All values below are estimates from a machine-learned model of what the named method would give, not calculations or measurements. Some random noise has been added.

Within the surrogate HSE06 approximation, the defect-pair binding energy for the first-neighbour pair formed by a vacancy left by a missing Si atom and the Zn-on-Si substitution in SiO2 (P3221) (remark: all defects neutral) takes the value 2.20 eV.
We consider an extra Nb atom between lattice sites immediately neighbouring the O_i defect in hafnon, HfSiO4, for which the surrogate HSE06 binding energy (separated minus paired, all defects neutral) is 5.6 eV.
Question: For the Sn(100)-on-lithium niobate-type LiNbO3(11-20) interface carrying 2/3 ML of H (remark: not checked against measurements), what is the interfacial work of separation (both surfaces relaxed, impurity retained by the one that binds it more strongly) in surrogate r2SCAN? Answer: about 0.01 J/m2.
Q: What is the surrogate HSE06 pairing energy (isolated neutral defects minus neutral pair, positive if bound) for C at an interstitial site immediately neighbouring an interstitial Cr atom in silicon? A: about 1.69 eV.
At the surrogate r2SCAN level, the segregation energy (final minus initial energy as the dopant leaves the semiconductor interior for the best interface site) for the Pt/Ge(110) heterointerface hosting Cr at an interstitial site (remark: an idealized interface) is -2.8 eV.
If surrogate HSE06 is used for Si2N2O in which an empty N lattice site has captured a single Ni interstitial, the resulting binding energy (neutral pair relative to its separate neutral parts, positive if bound) is about 5.42 eV.
Within surrogate r2SCAN, the segregation energy for the In-on-Si substitution where NbGe2 meets Si(110) (remark: an idealized interface) comes to -1.2 eV.
We consider Cl occupying one O site and the O monovacancy side by side in CeO2, for which the surrogate HSE06 pair binding energy (neutral charge states, negative if unbound) is 0.5 eV.
